Machine-learning estimates, not calculations

P6/mmm LaCu2(0001) on P-3m1 Er2O2Se(0001) / estimated r2SCAN+rVV10 (remark: this method failed a lab check: work of separation) / ideal work of separation: 1.52 J/m^2
R-3m RbDyO2(10-14) on P2/c ScTaO4(110) / estimated r2SCAN+rVV10 / ideal work of separation: 1.21 J/m^2
silver(111)/bismuth iridate (111) interface / estimated r2SCAN+rVV10 / ideal work of separation: 1.29 J/m^2
Ba$_{2}$Nb$_{5}$O$_{9}$(001)/silver gallium sulfide (101) interface / estimated r2SCAN+rVV10 (remark: this method failed a lab check: work of separation) / ideal work of separation: 1.12 J/m^2
zirconium(0001)/rhombohedral germanium telluride (11$\bar{2}$0) interface / estimated r2SCAN+rVV10 (remark: this method failed a lab check: work of separation) / ideal work of separation: 2.58 J/m^2
NbIr$_{3}$(111)/zirconium triselenide (001) interface / estimated r2SCAN+rVV10 (remark: this method failed a lab check: work of separation) / ideal work of separation: 1.69 J/m^2
Zr$_{5}$Al$_{3}$C(10$\bar{1}$0)/lanthanum lutetium oxide (100) interface / estimated r2SCAN+rVV10 (remark: this method failed a lab check: work of separation) / ideal work of separation: 1.93 J/m^2
Fd-3m LaRu2(100) on P63/mcm Zr5Si3(10-10) / estimated r2SCAN+rVV10 / ideal work of separation: 3.63 J/m^2